Surrogate-model predictions

Within surrogate HSE, B on Zn's site next to Y on In's site in InGaZnO4 [P2/m] (an ordered alloy) is found to have a binding energy of the complex (positive = bound) for Fermi energy at mid-gap of 0.18 eV. Within ML-predicted HSE, Mn interstitial migration in wurtzite AlN [P6₃mc, hexagonal] (doubly positive) is found to have a migration barrier of 2.08 eV. Within estimated r²SCAN, Mn migration by the interstitial mechanism in ZrO2 [P42/nmc] (tetragonal, charge +2) is found to have a migration barrier of 2.05 eV. The complex formed by substitutional S on the O site and substitutional Te on the O site (S_O–Te_O) in β-Ga₂O₃ was studied in surrogate HSE (remark: shallow levels aren't counted), where its (4+/2+) charge transition level above the VBM equals 1.12 eV. Interstitial Fe next to interstitial Ni in 3C-SiC [F-43m] was studied in surrogate HSE, where its binding energy of the complex (positive = bound) for Feᵢ[+] + Niᵢ[+] -> (Feᵢ–Niᵢ)[2+] equals 0.21 eV. Within estimated HSE, diffusion of the O_As-Vac_As complex in zinc blende GaAs [F4̄3m, cubic] (doubly positive) is found to have a migration barrier of 2.45 eV. W interstitial migration in polar orthorhombic HfO₂ [Pca2₁, orthorhombic] (net charge 0) was studied in ML-estimated HSE, where its migration barrier equals 2.23 eV. The complex formed by substitutional Ba on the Zr site and a Hf vacancy defect (Ba_Zr–Vac_Hf) in ordered Hf₀.₅Zr₀.₅O₂ [Pc, monoclinic] (alloy with ordered site occupancy) was studied in ML-estimated HSE, where its binding energy of the complex (positive = bound) for neutral defects equals 2.31 eV. The complex formed by substitutional P on the N site and substitutional Sn on the Si site (P_N–Sn_Si) in beta-Si₃N₄ was studied in ML-predicted HSE, where its binding energy of the complex (positive = bound) for P_N[2+] + Sn_Si[0] + h⁺ -> (P_N–Sn_Si)[3+] equals 1.45 eV. Within ML-HSE, the complex formed by a Pd substitutional and a Si substitutional (Pd_C–Si_C) in diamond (C) is found to have a binding energy of the complex (positive = bound) for Pd_C[0] + Si_C[0] -> (Pd_C–Si_C)[0] of -0.29 eV. Within surrogate HSE, the complex formed by a Li interstitial defect and a vanadium interstitial defect in diamond cubic Si is found to have a binding energy of the complex (positive = bound) for Fermi energy at the conduction band edge of 0.65 eV. Within surrogate r²SCAN, Hf interstitial migration in zinc blende CdTe [F4̄3m, cubic] (net charge +4) is found to have a migration barrier of 1.42 eV. Pt interstitial migration in zinc blende ZnSe [F4̄3m, cubic] (net charge 0) was studied in ML-predicted r²SCAN, where its migration barrier equals 0.67 eV. Within ML-estimated HSE, the complex formed by substitutional Ge on the Sn site and substitutional Hf on the Sn site (Ge_Sn–Hf_Sn) in alpha-SnO [P4/nmm, tetragonal] is found to have a binding energy of the complex (positive = bound) for Ge_Sn[0] + Hf_Sn[0] -> (Ge_Sn–Hf_Sn)[0] of 0.05 eV. Within ML-HSE, the complex formed by a Co interstitial defect and a Fe interstitial defect (Coᵢ–Feᵢ) in hexagonal La₂O₃ (remark: shallow levels aren't counted) is found to have a (+/0) charge transition level above the VBM of 4.11 eV. Na on Si's site next to interstitial K in alpha-quartz SiO2 [P3221] was studied in estimated HSE (remark: shallow levels aren't counted), where its (-/2-) charge transition level above the VBM equals 3.81 eV. Within surrogate HSE, the complex formed by a H interstitial defect and an O interstitial defect (Hᵢ–Oᵢ) in zinc blende GaSb [F4̄3m, cubic] is found to have a binding energy of the complex (positive = bound) for Hᵢ[+] + Oᵢ[0] -> (Hᵢ–Oᵢ)[+] of 0.38 eV. Within surrogate HSE, Zr on Al's site next to interstitial Fe in α-Al2O3 [R-3c] (remark: shallow levels aren't counted) is found to have a (3+/2+) charge transition level above the VBM of 2.61 eV. Within surrogate HSE, the complex formed by substitutional Fe on the Ga site and substitutional Re on the Ga site (Fe_Ga–Re_Ga) in wurtzite GaN [P6₃mc, hexagonal] is found to have a binding energy of the complex (positive = bound) for neutral defects of 0.61 eV. Within ML-HSE, the complex formed by substitutional Ba on the Ti site and substitutional Sb on the Ti site (Ba_Ti–Sb_Ti) in anatase TiO₂ [I4₁/amd, tetragonal] (remark: shallow levels aren't counted) is found to have a (+/-) charge transition level above the VBM of 1.51 eV. The complex formed by substitutional Ag on the Zn site and substitutional Ga on the Zn site (Ag_Zn–Ga_Zn) in cubic ZnS was studied in surrogate HSE, where its binding energy of the complex (positive = bound) for Ag_Zn[0] + Ga_Zn[+] -> (Ag_Zn–Ga_Zn)[+] equals 0.18 eV. Within estimated HSE, the complex formed by substitutional Mg on the Mo site and substitutional N on the S site (Mg_Mo–N_S) in molybdenite (MoS₂) [P6₃/mmc, hexagonal] is found to have a binding energy of the complex (positive = bound) for Mg_Mo[0] + N_S[0] -> (Mg_Mo–N_S)[0] of 0.7 eV. The complex formed by substitutional Na on the W site and substitutional S on the Se site (Na_W–S_Se) in 2H-WSe₂ was studied in ML-estimated HSE, where its binding energy of the complex (positive = bound) for Na_W[4-] + S_Se[0] -> (Na_W–S_Se)[4-] equals 0.24 eV. Within ML-estimated HSE, the complex formed by substitutional Ag on the Zn site and substitutional Cd on the Zn site (Ag_Zn–Cd_Zn) in wurtzite ZnO (remark: shallow levels aren't counted) is found to have a (0/-) charge transition level below the CBM of 1.29 eV.